Estimates, from a fitted model

Columns: ML-estimated volume per atom [Å³]; ML-estimated melting temperature T_m [kelvin]; ML-estimated formation enthalpy [eV/atom]; ML-estimated hardness [GPa]; ML-estimated Debye characteristic temperature [K]
orthorhombic CdFHO (P2₁2₁2₁): 11.27 1013 -1.7 2.3 302
KNbO₈S₂: 14.62 964 -2.0 3.5 311
HgZn: 18.94 431 -0.02 0.45 141
rhombohedral As₂O₂Se (R-3m): 17.38 651 -0.9 1.7 245
Ba0.55Sr0.45MnO3: 12.46 1807 -2.6 7.4 431
monoclinic As₂Sr (Pc): 26.3 1316 -0.8 3.2 242
H₉C₆IBrWO: 12.87 506 -0.16 1.6 190
Tb3Si2S8Cl: 21.8 1482 -1.7 3.4 290
Cs₅Pd₂₃Ta₂₁: 18.75 1768 -0.30 3.9 206
K3C3SO4Br3: 22.4 545 -1.3 0.9 174
PtC4I2O2 (C2/c): 23.4 684 -0.19 2.5 141
GeI₆O₁₈Tl₂: 16.01 711 -0.56 2.6 209
Cs₃SbTe₃: 47.7 905 -1.0 0.69 105
CoCsGe₆LaN₆: 16.69 1368 -0.35 7.8 370
BO₆Sr₂V: 13.24 1539 -3.0 5.6 401
C₆Cs₃IrO₁₂: 16.97 787 -1.6 2.6 224
Hf₃Se₈: 23.5 1539 -1.3 2.1 205
K₄SiTe₄: 38.7 916 -1.0 0.9 143
La3RhBr3: 31.6 1259 -1.7 2.0 170
CrCsF₃: 17.36 1170 -2.9 2.8 265
Ca4InB3O10: 12.05 1747 -3.0 6.2 501
Al₇C₁₂Ce₂₁Co₈: 19.65 1380 -0.47 6.2 264
EuB4Rh4: 12.16 1840 -0.58 14 414
Gd₅Sn₃: 28.9 1958 -0.8 2.9 219
CsSn₀.₇₂Ge₀.₂₈Br₃: 37.9 717 -1.3 0.69 136
Y1.2Cr0.8Te2O7: 13.88 1450 -2.2 5.3 353
HgNaO₉P₃: 13.10 918 -2.1 3.6 333
CdCu₂Sb₂: 20.6 854 -0.06 2.8 216
GeK₅P₃: 29.9 1011 -0.53 1.8 232
F₁₁KNiZr₂: 14.62 1174 -3.5 3.0 357
LiTb4.97Sc0.03Sn3 (P63/mcm): 26.1 1768 -0.76 2.9 228
K5ScC6O8: 15.51 927 -1.6 2.5 330